{"compound": "BiO9P3", "space_group": "P2_1/c, #14", "method": "ML-r²SCAN", "me* [mₑ]": 1.93}
{"compound": "C7H8BClO3", "space_group": "P-1, #2", "method": "ML-r2SCAN+rVV10", "me* [mₑ]": 5.2}
{"compound": "InAsSe3S", "space_group": "P1", "method": "ML-r2SCAN+rVV10", "me* [mₑ]": 0.72}
{"compound": "CaN16Ni7O48", "space_group": "C2, #5", "method": "ML-r2SCAN+U", "me* [mₑ]": 26.4}
{"compound": "Cd11Hg6S12Se6Sn", "space_group": "P1, #1", "method": "ML-r2SCAN+rVV10", "me* [mₑ]": 0.145}
{"compound": "C10H10AgClTa4O4S", "space_group": "P2_12_12, #18", "method": "ML-r2SCAN+rVV10", "me* [mₑ]": 4.3}
{"compound": "CsKS", "space_group": "Pnma, #62", "method": "ML-r2SCAN+rVV10", "me* [mₑ]": 0.35}
{"compound": "Ag2(NO3)I", "space_group": "P212121", "method": "ML-r²SCAN", "me* [mₑ]": 1.48}
{"compound": "AsF4Fe2NbNi2O8", "space_group": "R3, #146", "method": "ML-r2SCAN+U", "me* [mₑ]": 22.7}
{"compound": "Al4Se7Sn", "space_group": "Pc, #7", "method": "ML-r2SCAN+rVV10", "me* [mₑ]": 0.67}
{"compound": "N3NbSr2", "space_group": "C2/c, #15", "method": "ML-r²SCAN", "me* [mₑ]": 1.10}
{"compound": "C6H8N2O4S", "space_group": "P2_1/m, #11", "method": "ML-r2SCAN+rVV10", "me* [mₑ]": 4.8}
{"compound": "TlScP2O7", "space_group": "P-1", "method": "ML-r²SCAN", "me* [mₑ]": 2.9}
{"compound": "Br6OSZr", "space_group": "P-3m1, #164", "method": "ML-r2SCAN+rVV10", "me* [mₑ]": 2.03}
{"compound": "C22H14Br2F4N6O2Li", "space_group": "C2, #5", "method": "ML-r2SCAN+rVV10", "me* [mₑ]": 10.7}
{"compound": "BaBe2O12SrTi4", "space_group": "P-1, #2", "system": "carriers: electrons", "method": "ML-HSE06 with spin-orbit coupling where it matters, over all directions", "me* [mₑ]": 3.4}